ML estimates for known or invented materials:

compound	space group	functional	mean linear thermal expansion at 300 K by r2SCAN [10⁻⁶/K]
Mn<sub>2</sub>Rb<sub>3</sub>S<sub>4</sub>	No. 191	ML-r2SCAN, quasi-harmonic to first order	21.6